A fitted model's guesses for materials that may not exist (not first-principles results):

non-crystalline As0.03Sb0.47Se0.5; ML-r2SCAN with HSE06's shift (remark: a learned potential made the glass; this method failed a lab check); predicted Tauc gap: 0.94 eV
non-crystalline HfAlOxNy (Hf:Al = 54:46, O:N = 29:71); ML-r2SCAN with HSE06's shift (remark: a learned potential made the glass; this method failed a lab check); predicted Tauc gap: 3.33 eV
non-crystalline SiSrOxNy (Si:Sr = 79:21, O:N = 40:60); ML-r2SCAN with HSE06's shift (remark: a learned potential made the glass; this method failed a lab check); predicted Tauc gap: 4.75 eV
non-crystalline Si0.36Ca0.26Zr0.24Ti0.14O1.74; ML-r2SCAN with HSE06's shift (remark: a learned potential made the glass; this method failed a lab check); predicted Tauc gap: 4.66 eV
amorphous Si57C43 oxide; ML-r2SCAN with HSE06's shift (remark: a learned potential made the glass; this method failed a lab check); predicted Tauc gap: 7.44 eV
non-crystalline As0.39Te0.37S0.24; ML-r2SCAN with HSE06's shift (remark: a learned potential made the glass; this method failed a lab check); predicted Tauc gap: 0.92 eV
non-crystalline Ge0.39As0.05Sb0.56; ML-r2SCAN with HSE06's shift (remark: a learned potential made the glass; this method failed a lab check); predicted Tauc gap: 0.27 eV
non-crystalline Si0.7Te0.2Se0.1; ML-r2SCAN with HSE06's shift (remark: a learned potential made the glass; this method failed a lab check); predicted Tauc gap: 1.16 eV
non-crystalline NbHfOxNy (Nb:Hf = 54:46, O:N = 89:11); ML-r2SCAN with HSE06's shift (remark: a learned potential made the glass; this method failed a lab check); predicted Tauc gap: 3.71 eV
non-crystalline Na0.45Si0.38P0.17O1.41; ML-r2SCAN with HSE06's shift (remark: a learned potential made the glass; this method failed a lab check); predicted Tauc gap: 6.04 eV
amorphous Si23Te69Sb8; ML-r2SCAN with HSE06's shift (remark: a learned potential made the glass; this method failed a lab check); predicted Tauc gap: 0.95 eV
amorphous Si64Y26Ca10 oxynitride with 75% N; ML-r2SCAN with HSE06's shift (remark: a learned potential made the glass; this method failed a lab check); predicted Tauc gap: 4.14 eV
non-crystalline HfSrOxNy (Hf:Sr = 93:7, O:N = 51:49); ML-r2SCAN with HSE06's shift (remark: a learned potential made the glass; this method failed a lab check); predicted Tauc gap: 3.23 eV
non-crystalline Ag0.29Te0.56S0.15; ML-r2SCAN with HSE06's shift (remark: a learned potential made the glass; this method failed a lab check); predicted Tauc gap: 0.42 eV
non-crystalline Al0.57La0.27Nb0.16O1.66; ML-r2SCAN with HSE06's shift (remark: a learned potential made the glass; this method failed a lab check); predicted Tauc gap: 4.74 eV
amorphous Si72Al28 oxynitride with 12% N; ML-r2SCAN with HSE06's shift (remark: a learned potential made the glass; this method failed a lab check); predicted Tauc gap: 6.14 eV
non-crystalline Ti0.53Zr0.3La0.17O1.915; ML-r2SCAN with HSE06's shift (remark: a learned potential made the glass; this method failed a lab check); predicted Tauc gap: 4.30 eV
non-crystalline Si0.59Ca0.28La0.13O1.655; ML-r2SCAN with HSE06's shift (remark: a learned potential made the glass; this method failed a lab check); predicted Tauc gap: 6.54 eV
non-crystalline In0.27Ge0.05Te0.68; ML-r2SCAN with HSE06's shift (remark: a learned potential made the glass; this method failed a lab check); predicted Tauc gap: 0.78 eV
non-crystalline Nb0.48Ti0.31Si0.21O2.24; ML-r2SCAN with HSE06's shift (remark: a learned potential made the glass; this method failed a lab check); predicted Tauc gap: 4.23 eV
non-crystalline Ge0.76Zn0.1Ba0.09B0.05O1.785; ML-r2SCAN with HSE06's shift (remark: a learned potential made the glass; this method failed a lab check); predicted Tauc gap: 4.37 eV
amorphous Sn74In20Ta6 oxide; ML-r2SCAN with HSE06's shift (remark: a learned potential made the glass; this method failed a lab check); predicted Tauc gap: 2.45 eV
non-crystalline Te0.69B0.11W0.11Hf0.09O2.055; ML-r2SCAN with HSE06's shift (remark: a learned potential made the glass; this method failed a lab check); predicted Tauc gap: 3.64 eV
non-crystalline AlHfOxNy (Al:Hf = 65:35, O:N = 61:39); ML-r2SCAN with HSE06's shift (remark: a learned potential made the glass; this method failed a lab check); predicted Tauc gap: 4.04 eV